Properties predicted by machine learning.

1. Fm$\bar{3}$m ZrN(100)/Pnnm CaCl$_{2}$(010) interface: ML-r2SCAN+rVV10 with HSE06 band edges (remark: this method failed a lab check) E$_{c}$ − E$_{F}$ at the interface 1.43 eV
2. P4/mbm V$_{3}$B$_{2}$(100)/P$\bar{3}$m1 HfS$_{2}$(0001) interface: ML-r2SCAN+rVV10 with HSE06 band edges (remark: this method failed a lab check) E$_{c}$ − E$_{F}$ at the interface 0.26 eV
3. P6$_{3}$/mmc Mg(10$\bar{1}$0)/I4/mmm Nd$_{2}$O$_{2}$Te(103) interface: ML-r2SCAN+rVV10 with HSE06 band edges (remark: this method failed a lab check; 4f levels left out) E$_{c}$ − E$_{F}$ at the interface 0.52 eV
4. Pnma NiSi(111) on Cmc21 Rb2Se3(110): ML-r2SCAN+rVV10 with HSE06 band edges (remark: this method failed a lab check) E$_{c}$ − E$_{F}$ at the interface 0.83 eV